Machine-learning estimates, not calculations

crystal  space group  case  theory  remark  result
molybdenite (MoS2)  P6_3/mmc, No. 194  P–Cr defect pair (P(Mo)–Cr(i))  ML-predicted HSE06  -  binding energy for P(Mo)¹⁻ + Cr(i)²⁺ ⇌ (P(Mo)-Cr(i))¹⁺ (positive if bound) 1.48 eV
monoclinic ZrO2  P21/c  La on Zr's site next to Se on O's site  ML-estimated HSE06  shallow levels aren't counted  charge-state transition level (1+/3+) referenced to the VBM 1.1 eV
tetragonal SnO  P4/nmm, No. 129  migration of the Br interstitial, q=-1  ML-predicted r²SCAN  -  migration barrier 0.26 eV
garnet Y3Al5O12  Ia-3d, No. 230  migration of the La interstitial, q=+3  estimated HSE06  -  migration barrier 1.51 eV
m-HfO2  -  Cd–In defect pair (Cd(Hf)–In(Hf))  surrogate HSE06  shallow levels aren't counted  charge-state transition level (0/1+) referenced to the VBM 0.29 eV
h-BN  P6_3/mmc, No. 194  Na–vacancy defect pair (Na(B)–V(N))  ML-predicted HSE06  -  binding energy for EF at the CBM (positive if bound) 2.66 eV
HfZrO4  Pc  Ga on Hf's site next to Ta on Zr's site, an ordered alloy  ML-HSE06  -  binding energy for Ga(Hf)¹⁻ + Ta(Zr)⁰ ⇌ (Ga(Hf)-Ta(Zr))¹⁻ (positive if bound) 0.12 eV
alpha-Al2O3  R-3c, No. 167  Ge–N defect pair (Ge(Al)–N(i))  estimated HSE06  -  binding energy for EF at the VBM (positive if bound) -1.08 eV
4H-SiC  -  Mn–O defect pair (Mn(Si)–O(i))  ML-predicted HSE06  shallow levels aren't counted  charge-state transition level (0/1+) referenced to the VBM 1.06 eV
zinc-blende Si0.5Ge0.5  -  O–O defect pair (O(Ge)–O(i)), ordered alloy  estimated HSE06  shallow levels aren't counted  charge-state transition level (0/1+) referenced to the VBM 0.29 eV
AlN  -  P–H defect pair (P(N)–H(i))  surrogate HSE06  -  binding energy for EF at midgap (positive if bound) 0.6 eV
GaP  -  migration of the Hf interstitial, q=+4  ML-r²SCAN  -  migration barrier 2.36 eV
Si2N2O  Cmc2_1, No. 36  Al–Ca defect pair (Al(Si)–Ca(Si))  surrogate HSE06  -  binding energy for EF at the VBM (positive if bound) 1.01 eV
bixbyite In2O3  -  Ga–Se defect pair (Ga(In)–Se(O))  ML-predicted HSE06  -  binding energy for Ga(In)⁰ + Se(O)⁶⁺ ⇌ (Ga(In)-Se(O))⁶⁺ (positive if bound) 1 eV
rhombohedral LaAlO3  R-3c  Al on La's site next to Mo on Al's site  ML-estimated HSE06  shallow levels aren't counted  charge-state transition level (2+/3+) under the CBM 2.95 eV
Si  Fd-3m  Br migration by the vacancy mechanism, diamond-cubic, on Si's site, paired with a vacancy of Si, charge +2  ML-predicted HSE06  -  migration barrier 2.17 eV